Estimated by a model fitted to DFT

At the ML-estimated r2SCAN+rVV10 level, Nb3Si (100) [P42/n] on a Sr3SnO (100) [Pm-3m] substrate shows a work of separation (WoS) of 2.1 J/m^2. According to ML-estimated r2SCAN+rVV10, ZnPtF6 (01-12) [R-3] on a MoS2 (0001) [P63/mmc] substrate has a work of separation (WoS) of 0.2 J/m^2. At the ML-estimated r2SCAN+rVV10 level, PdAs2 (111) [Pa-3] on a TiSi2 (001) [Fddd] substrate shows a work of separation (WoS) of 2.7 J/m^2. According to ML-estimated r2SCAN+rVV10, P4/mmm MnPt(110) on I4/mcm Co2B(110) has a work of separation (WoS) of 3.9 J/m^2. At the ML-estimated r2SCAN+rVV10 level, NbIr (101) [P4/mmm] on a BaSb2O6 (11-20) [P-31m] substrate (remark: this method failed a lab check: work of separation) shows a work of separation (WoS) of 2.8 J/m^2. According to ML-estimated r2SCAN+rVV10, NdSe (100) [Fm-3m] on a NbN (100) [Fm-3m] substrate has a work of separation (WoS) of 1.3 J/m^2. At the ML-estimated r2SCAN+rVV10 level, ZrS (001) [P4/nmm] on a CaBr2 (100) [Pnnm] substrate (remark: this method failed a lab check: work of separation) shows a work of separation (WoS) of 0.3 J/m^2. According to ML-estimated r2SCAN+rVV10, P-6m2 TaN(10-10) on Cmcm TlI(010) (remark: this method failed a lab check: work of separation) has a work of separation (WoS) of 0.4 J/m^2. According to ML-estimated r2SCAN+rVV10, P4/mbm Nb3Si2(110) on P4132 Ta3Al2C(110) has a work of separation (WoS) of 5.4 J/m^2. According to ML-estimated r2SCAN+rVV10, RuB2 (001) [Pmmn] on an Al (100) [Fm-3m] substrate has a work of separation (WoS) of 3.9 J/m^2. According to ML-estimated r2SCAN+rVV10, I4/mcm Ir3Si(001) on P63/mmc Ti2AlN(0001) has a work of separation (WoS) of 7 J/m^2. At the ML-estimated r2SCAN+rVV10 level, Nb3Al2C (110) [P4132] on a ThNi2 (10-10) [P6/mmm] substrate shows a work of separation (WoS) of 4.7 J/m^2.